Si$_{0.71875}$Ge$_{0.28125}$/In$_{0.4375}$Al$_{0.5625}$As$_{0.1875}$P$_{0.8125}$ interface, (001) orientation, at the in-plane lattice constant of Si$_{0.625}$Ge$_{0.375}$
functional: ML-HSE06 with spin–orbit coupling
remark: this method failed a lab check
hole barrier from the first layer into the second: 0.45 eV